Surrogate-model predictions

estimated hybrid DFT (HSE06) predicts that As on Si's site next to Pd on Si's site in zinc-blende SiGe in F-43m (an ordered alloy) has an E_b for E_F at the VBM (positive = bound) of -0.03 eV.
estimated hybrid DFT (HSE06) predicts that Hf on Ga's site next to Mo on Ga's site in wurtzite GaN in P63mc (remark: shallow levels aren't counted) has a (4+/3+) charge transition level above the VBM of 0.3 eV.
estimated hybrid DFT (HSE06) predicts that an iodine substitutional on nitrogen neighboring hydrogen in an interstitial position in c-boron nitride has an E_b for neutral pair from neutral constituents (positive = bound) of 2.85 eV.
surrogate hybrid DFT (HSE06) predicts that lanthanum on the oxygen site neighboring a zirconium substitutional on lanthanum in rhombohedral lanthanum aluminum oxide has an E_b for La_O^5+ + Zr_La^+ → (La_O–Zr_La)^6+ (positive = bound) of 0.24 eV.
surrogate DFT (r2SCAN) gives diffusion of the Sn_Si-v_Si complex in orthorhombic nickel monosilicide a migration barrier of 1.98 eV.
ML-predicted hybrid DFT (HSE06) gives diffusion of interstitial lanthanum in diamond-cubic silicon (+1 charge state) a migration barrier of 1.59 eV.
surrogate hybrid DFT (HSE06) gives a sulfur substitutional on oxygen neighboring nickel in an interstitial position in hexagonal germanium oxide (remark: shallow levels aren't counted) a (+/0) charge transition level above the VBM of 2.9 eV.
ML-DFT (r2SCAN) predicts that Fe migration by the interstitial mechanism in ZrO2 in P42/nmc (tetragonal, charge +3) has a migration barrier of 2.21 eV.